# Learned estimates of DFT results for materials that may not exist

amorphous Al82Sc18 oxide by ML-r2SCAN with HSE06's shift (remark: a learned potential made the glass; this method failed a lab check) => predicted E$_{Tauc}$ 5.95 eV
a-(HfO$_{2}$)$_{0.756}$(Al$_{2}$O$_{3}$)$_{0.111}$(TiO$_{2}$)$_{0.133}$ by ML-r2SCAN with HSE06's shift (remark: a learned potential made the glass; this method failed a lab check) => predicted E$_{Tauc}$ 4.34 eV
a-(WO$_{3}$)$_{0.535}$(ZnO)$_{0.396}$(Nb$_{2}$O$_{5}$)$_{0.043}$(In$_{2}$O$_{3}$)$_{0.027}$ by ML-r2SCAN with HSE06's shift (remark: a learned potential made the glass; this method failed a lab check) => predicted E$_{Tauc}$ 4.16 eV
a-(Ta$_{2}$O$_{5}$)$_{0.69}$(Y$_{2}$O$_{3}$)$_{0.25}$(Al$_{2}$O$_{3}$)$_{0.06}$ by ML-r2SCAN with HSE06's shift (remark: a learned potential made the glass; this method failed a lab check) => predicted E$_{Tauc}$ 4.82 eV
amorphous Sb9Zr13Se52Hf26 by ML-r2SCAN with HSE06's shift (remark: a learned potential made the glass; this method failed a lab check) => predicted E$_{Tauc}$ 2.06 eV
a-Si$_{24}$Te$_{45}$Se$_{31}$ (at.%) by ML-r2SCAN with HSE06's shift (remark: a learned potential made the glass; this method failed a lab check) => predicted E$_{Tauc}$ 1.19 eV
a-(TiO$_{2}$)$_{0.563}$(Nb$_{2}$O$_{5}$)$_{0.149}$(PbO)$_{0.287}$ by ML-r2SCAN with HSE06's shift (remark: a learned potential made the glass; this method failed a lab check) => predicted E$_{Tauc}$ 3.79 eV
Ga$_{98}$Si$_{2}$ amorphous alloy (at.%) by ML-r2SCAN with HSE06's shift (remark: a learned potential made the glass; this method failed a lab check) => predicted E$_{Tauc}$ 1.17 eV
a-Si$_{0.7}$Mg$_{0.27}$Ba$_{0.03}$O$_{0.71}$N$_{0.66}$ by ML-r2SCAN with HSE06's shift (remark: a learned potential made the glass; this method failed a lab check) => predicted E$_{Tauc}$ 5.04 eV
amorphous 62PbO·21WO₃·17MgO by ML-r2SCAN with HSE06's shift (remark: a learned potential made the glass; this method failed a lab check) => predicted E$_{Tauc}$ 3.28 eV
a-(La$_{2}$O$_{3}$)$_{0.399}$(SiO$_{2}$)$_{0.601}$ by ML-r2SCAN with HSE06's shift (remark: a learned potential made the glass; this method failed a lab check) => predicted E$_{Tauc}$ 6.04 eV
a-(SiO$_{2}$)$_{0.49}$(SrO)$_{0.41}$(BaO)$_{0.1}$ by ML-r2SCAN with HSE06's shift (remark: a learned potential made the glass; this method failed a lab check) => predicted E$_{Tauc}$ 5.86 eV
amorphous Mg31Ga21As19Se29 by ML-r2SCAN with HSE06's shift (remark: a learned potential made the glass; this method failed a lab check) => predicted E$_{Tauc}$ 1.81 eV
amorphous Ge26Sb12Sn62 by ML-r2SCAN with HSE06's shift (remark: a learned potential made the glass; this method failed a lab check) => predicted E$_{Tauc}$ 0.27 eV
amorphous Ge11Te58S31 by ML-r2SCAN with HSE06's shift (remark: a learned potential made the glass; this method failed a lab check) => predicted E$_{Tauc}$ 0.73 eV
a-Al$_{49}$Zn$_{27}$Se$_{24}$ (at.%) by ML-r2SCAN with HSE06's shift (remark: a learned potential made the glass; this method failed a lab check) => predicted E$_{Tauc}$ 1.83 eV
amorphous Ni43Hf21Si20Ba16 oxynitride with 44% N by ML-r2SCAN with HSE06's shift (remark: a learned potential made the glass; this method failed a lab check) => predicted E$_{Tauc}$ 3.25 eV
a-S$_{70}$Si$_{30}$ by ML-r2SCAN with HSE06's shift (remark: a learned potential made the glass; this method failed a lab check) => predicted E$_{Tauc}$ 3.45 eV
a-Ge$_{47}$Si$_{24}$Se$_{29}$ (at.%) by ML-r2SCAN with HSE06's shift (remark: a learned potential made the glass; this method failed a lab check) => predicted E$_{Tauc}$ 0.84 eV
amorphous Ta51Se40Te9 by ML-r2SCAN with HSE06's shift (remark: a learned potential made the glass; this method failed a lab check) => predicted E$_{Tauc}$ 2.16 eV
amorphous Si36La30Hf18Ba16 oxynitride with 18% N by ML-r2SCAN with HSE06's shift (remark: a learned potential made the glass; this method failed a lab check) => predicted E$_{Tauc}$ 4.34 eV
a-Ti$_{61}$Sn$_{18}$S$_{21}$ (at.%) by ML-r2SCAN with HSE06's shift (remark: a learned potential made the glass; this method failed a lab check) => predicted E$_{Tauc}$ 2.59 eV
a-(TiO$_{2}$)$_{0.71}$(Nb$_{2}$O$_{5}$)$_{0.29}$ by ML-r2SCAN with HSE06's shift (remark: a learned potential made the glass; this method failed a lab check) => predicted E$_{Tauc}$ 4.06 eV
a-In$_{18}$Ge$_{12}$S$_{70}$ (at.%) by ML-r2SCAN with HSE06's shift (remark: a learned potential made the glass; this method failed a lab check) => predicted E$_{Tauc}$ 2.20 eV
a-Ti$_{27}$Te$_{18}$Se$_{55}$ (at.%) by ML-r2SCAN with HSE06's shift (remark: a learned potential made the glass; this method failed a lab check) => predicted E$_{Tauc}$ 1.34 eV
a-(ZrO$_{2}$)$_{0.544}$(TiO$_{2}$)$_{0.431}$(Bi$_{2}$O$_{3}$)$_{0.026}$ by ML-r2SCAN with HSE06's shift (remark: a learned potential made the glass; this method failed a lab check) => predicted E$_{Tauc}$ 4.16 eV
amorphous Ni41Ta24La18Hf17 oxide by ML-r2SCAN with HSE06's shift (remark: a learned potential made the glass; this method failed a lab check) => predicted E$_{Tauc}$ 4.72 eV
amorphous Ge35As13Se52 by ML-r2SCAN with HSE06's shift (remark: a learned potential made the glass; this method failed a lab check) => predicted E$_{Tauc}$ 1.20 eV
a-Zn$_{0.91}$Ba$_{0.09}$O$_{0.67}$N$_{0.22}$ by ML-r2SCAN with HSE06's shift (remark: a learned potential made the glass; this method failed a lab check) => predicted E$_{Tauc}$ 2.05 eV
a-In$_{29}$Mo$_{7}$Ag$_{5}$S$_{59}$ (at.%) by ML-r2SCAN with HSE06's shift (remark: a learned potential made the glass; this method failed a lab check) => predicted E$_{Tauc}$ 1.53 eV
a-Mg$_{0.46}$Hf$_{0.41}$Al$_{0.13}$O$_{1.13}$N$_{0.23}$ by ML-r2SCAN with HSE06's shift (remark: a learned potential made the glass; this method failed a lab check) => predicted E$_{Tauc}$ 4.31 eV
a-Lu$_{2}$O$_{3}$–Bi$_{2}$O$_{3}$–Al$_{2}$O$_{3}$ (82 mol% Lu$_{2}$O$_{3}$, 12 mol% Bi$_{2}$O$_{3}$, 6 mol% Al$_{2}$O$_{3}$) by ML-r2SCAN with HSE06's shift (remark: a learned potential made the glass; this method failed a lab check) => predicted E$_{Tauc}$ 4.00 eV